# Output of a DFT surrogate for known or invented materials (not calculations)

With ML-r²SCAN, we obtain for orthorhombic Al3Zr2Hf3 in Pmmm a formation energy with spin-orbit coupling of -0.33 eV/atom.